Estimated by a model fitted to DFT

Crystal	Space group	System	Method	Result
4H-SiC	-	Ge_Si substitutional defect in the first coordination shell of the Sb-on-Si substitution	estimated HSE06	binding energy evaluated at the valence band's top -0.07 eV
β-Ga2O3	-	nearest-neighbour pair of a single Y atom replacing Ga and the Fe-on-Ga substitution	surrogate HSE06	neutral binding energy 0.06 eV
Ge-I	-	nearest-neighbour pair of a vacant Ge site and an extra Cu atom between lattice sites	ML-HSE06	binding energy in the neutral charge state 1.75 eV
w-AlN	-	manganese replacing an aluminum atom next to a Si_Al substitution	estimated HSE06	binding energy for E_F pinned at mid-gap 0.67 eV
α-Al2O3	R-3c	Ga on Al's site next to interstitial vanadium (V, which isn't a vacancy)	surrogate HSE06	E_b (Ga_Al× + vanadium_i• → (Ga_Al-vanadium_i)•, positive = bound) 0.27 eV
cassiterite (SnO2)	-	complex of W replacing a Sn atom and a vacant Sn site	ML-estimated HSE06	binding energy (positive if they attract) (W_Sn(+2) + v_Sn(-1) → W_Sn–v_Sn(+1)) 2.53 eV
zinc-blende CdTe	F-43m	substitutional I on the Te site and Nb on the Cd sublattice side by side	ML-estimated HSE06	binding energy (positive if they attract) (I_Te(+1) + Nb_Cd(+1) → I_Te–Nb_Cd(+2)) -0.16 eV
alpha-quartz GeO2	P3121	one H atom in an interstitial position directly beside a single Ti atom replacing Ge	ML-HSE06	fixed-charge binding energy for Ti_Ge(0) + H_i(+1) → Ti_Ge–H_i(+1) 0.15 eV
monoclinic HfO2	P21/c	La_Hf-Fe_i pair	ML-HSE06	binding energy (positive if they attract) (Fermi level at the conduction band's bottom) 0.06 eV
zinc-blende GaSb	-	interstitial Co next to interstitial N	estimated HSE06	binding energy with the Fermi level at the conduction band's bottom 0.72 eV
orthorhombic Si2N2O	-	complex of Te on the O site and W on the Si site	ML-HSE06	binding energy with the Fermi level at the conduction band's bottom 0.26 eV
diamond cubic Si	Fd-3m	Au_Si-Au_Si complex	ML-predicted HSE06	binding energy (positive if they attract) (between neutral defects) 1.57 eV
bixbyite In2O3	-	Fe on In's site next to interstitial H	surrogate HSE06	binding energy for Fe_In(+1) + H_i(+1) → Fe_In–H_i(+2) -0.18 eV
β-Si3N4	P63/m	nearest-neighbour configuration of interstitial O and interstitial Mn	ML-predicted HSE06	binding energy (positive if they attract) (Fermi level at the conduction band's bottom) -0.14 eV
zinc-blende SiGe	F-43m	Al at a site normally held by Ge as a nearest neighbour of Sn substituting for Ge, an ordered alloy	surrogate HSE06	charge-neutral pair binding energy 0 eV
monoclinic ZrO2	-	B_Zr-V_O complex	ML-estimated HSE06	defect-pair binding energy for B_Zr(-1) + v_O(+1) → B_Zr–v_O(0) 1.03 eV